Surrogate-model predictions

compound	space group	system	theory	result
monoclinic Ga2O3	-	nearest-neighbour pair of an extra Ga atom between lattice sites and a vacancy on the O sublattice	estimated HSE06	fixed-charge binding energy (q = +1) 1.12 eV
bixbyite In2O3	-	one O atom in place of a host In atom next to the Se-on-O substitution	estimated HSE06	neutral-state association energy 1.95 eV
zinc-blende AlAs	-	C in place of one Al atom next to Sc at an Al site	ML-predicted HSE06	E_B (neutral) 0.28 eV
monoclinic ZrO2	-	Sr_Zr-Cu_i complex	ML-estimated HSE06	pair binding energy at total charge 0 1.05 eV
theta-Al2O3	C2/m	Li on the Al site next to substitutional O on the Al sublattice	surrogate HSE06	energy released by the reaction Li_Al(-2) + O_Al(0) → Li_Al–O_Al(-2) 0.74 eV
polar orthorhombic HfO2	-	Fe on Hf's site next to Ni on Hf's site	estimated HSE06	neutral complex dissociation energy 0.45 eV
In0.5Ga0.5As, with In and Ga in alternate (001) planes (the real alloy is mostly random)	-	Lu_In-V_As complex	ML-HSE06	binding energy with the Fermi level at mid-gap 0.18 eV
zinc-blende InP	F-43m	substitutional Cl on the P site with Si on the In sublattice as its nearest neighbour	estimated HSE06	binding energy (positive if they attract) (between neutral defects) 0.33 eV
wurtzite GaN	P63mc	complex of Fe replacing a Ga atom and a Ni_i interstitial	ML-predicted HSE06	binding energy (positive if they attract) (Fermi level at mid-gap) 0.48 eV
cubic Y2O3	-	complex of F on the O site and W substituting for Y	estimated HSE06	binding energy of the pair in charge state +2 -0.04 eV
anatase TiO2	-	substitutional Mg on the Ti sublattice beside Li substituting for Ti	surrogate HSE06	binding energy (positive if they attract) (Li_Ti(0) + Mg_Ti(-2) → Li_Ti–Mg_Ti(-2)) 0.42 eV
diamond cubic Si	-	single Te atom replacing Si in the first coordination shell of a single Co interstitial	ML-predicted HSE06	binding energy (positive if they attract) (Te_Si(+2) + Co_i(+1) → Te_Si–Co_i(+3)) -0.83 eV
rutile GeO2	P42/mnm	Cu on Ge's site next to interstitial Co	estimated HSE06	binding energy in the neutral charge state 6.69 eV
h-BN	P63/mmc	Cd on B's site next to interstitial Li	estimated HSE06	binding energy (positive if they attract) (Fermi level at the valence band's top) 0.53 eV
InGaZnO4	P2/m	Y on the Ga site beside Sn replacing an In atom, an ordered alloy	ML-estimated HSE06	binding energy of the complex formed via Sn_In(+1) + Y_Ga(0) → Sn_In–Y_Ga(+1) 0.04 eV
HfZrO4	Pc	C on Zr's site next to Ca on Hf's site, an ordered alloy	estimated HSE06	charge-neutral pair binding energy 1.65 eV